Crystal; Space group; Method; Opaque-surface solar absorptance α_sol [%]
orthorhombic LaAg₄Si₂; Cmmm, no. 65; ML-r2SCAN; 40